Estimates, from a fitted model

ML-estimated bulk modulus [GPa]
P2Pt3: 205
Tl3Nb5O14: 95
Fe4LaGe12: 114
germanium carbide: 198
Ca13B6H8N12: 65
LaMn0.43Ga0.57O3: 162
RhCr: 203
Pnma RuMgO3: 196
Zn0.95Mn0.05P2: 65
Ba2Y3: 19.8
PbTa2C: 175
Zr2CN: 240
Zr5P7Ni9: 176
P4/mmm Ti0.9139Ba0.0481Al1.016Mo0.022: 104
Ti2Sc2O7: 195
V2Ce: 74
MgIn2: 42.9
Y0.612Bi0.408O: 93
Ni(BF4)F: 26.8
FeC5SO7: 23.4
Si0.97P0.03: 91
Mn2Ge3Se8: 33.9
silicon monosulfide: 28.2
Sn2CdBa7C2O8: 49.1
MgGeSb2: 49.0
Nb2KN2: 119
Na1.002Al0.324Lu0.7Si1.979O6: 100
SnMo2O8: 44.0
Mo0.368Ta0.552As: 186
lanthanum monoxide: 129
Al3As: 66
CuH0.01Ag0.99O2: 79